Values estimated by a neural network for possibly hypothetical materials:

In0.125Ga0.875As0.0625P0.9375/AlAs on AlP(001); ML-HSE06+SOC (remark: this method failed a lab check); valence-band offset (In0.125Ga0.875As0.0625P0.9375 minus AlAs): 0.01 eV
amorphous SiO2/HfO2 with an oxide layer of 75% Zr and 25% Sc; ML-r²SCAN (remark: a learned potential made the glass; this method failed a lab check; the HfO2 is largely crystalline); threshold-voltage change (ΔV_TH): -0.087 V